- AlPd2Pt (#194): ML-r2SCAN total DOS at the Fermi energy calculated with SOC 0.556 per eV per atom
- Ca3Cu6Si2P (#160): ML-r2SCAN maximum local magnetic moment 0.109 Bohr magnetons
- Ga12Te4Pd3 (#229): ML-r2SCAN ⟨ε2^inter⟩ (800–2500 nm) 49.3
- BaTe2O5 (#14): ML-r2SCAN elastic constant C66 17.8 GPa